# Properties predicted by machine learning (not first-principles results)

Calculations on Be4AsTe2I (I-42m) with ML-r2SCAN+rVV10 shifted to the HSE06 gap yield an efficiency of an ideal solar cell 0.5 μm thick by direct absorption of 1.8 %. Calculations on Rb2Zn2CrO6 (C2/m) with ML-r2SCAN+U shifted to the HSE06 gap yield an efficiency of an ideal solar cell 0.5 μm thick by direct absorption of 21.8 %. With ML-r2SCAN+rVV10 shifted to the HSE06 gap, we obtain for K2Ga2Se3S (C2) an efficiency of an ideal solar cell 0.5 μm thick by direct absorption of 1.6 %. With ML-r2SCAN+U shifted to the HSE06 gap, we obtain for K2ZnGe2O6 (C2/m) an efficiency of an ideal solar cell 0.5 μm thick by direct absorption of 0.0 %.